Machine-learning estimates for real and hypothetical materials

At the ML-r2SCAN+rVV10 level, monolayer WSi2N4 on Mo(110) shows an unrelaxed W_sep of 0.88 J m-2.

At the ML-DFT-r2SCAN level, Mg2PtSn2 (C2/m) shows a predicted VBM–CBM gap of 0.00 eV.